# Machine-learning estimates for possibly hypothetical materials (not calculations)

double-layer OsNbS₄ by ML-r2SCAN+rVV10 (remark: this method failed a lab check) → interlayer separation energy 0.368 J/m²